Estimated by a model fitted to DFT

Within estimated r2SCAN+rVV10, a hexagonal VP(10-10)/cubic HfIr3(100) stack is found to have a work of separation of 4.61 J m⁻².
Within estimated r2SCAN+rVV10, a cubic MgPd(111)/cubic Ni3Ge(111) stack is found to have a work of separation of 3.02 J m⁻².
a tetragonal HfH2(112)/tetragonal V3S(110) stack was studied in estimated r2SCAN+rVV10, where its work of separation equals 3.02 J m⁻².
a cubic CoSi2(111)/cubic ZrO2(111) stack was studied in estimated r2SCAN+rVV10 (remark: this method failed a lab check: work of separation), where its work of separation equals 1.78 J m⁻².
Within estimated r2SCAN+rVV10, Pm-3m TmAu(110) on P-3m1 La2O2S(0001) (remark: this method failed a lab check: work of separation) is found to have a work of separation of 1.4 J m⁻².
Within estimated r2SCAN+rVV10, I4/mcm CuAl2(211) on Fm-3m Pt(100) is found to have a work of separation of 5.4 J m⁻².
a TiSi2(111) [Fddd]/cubic LaSb(100) stack was studied in estimated r2SCAN+rVV10, where its work of separation equals 1.37 J m⁻².
Within estimated r2SCAN+rVV10, an orthorhombic ScGe2(021)/cubic Co2FeAl(100) stack is found to have a work of separation of 4.26 J m⁻².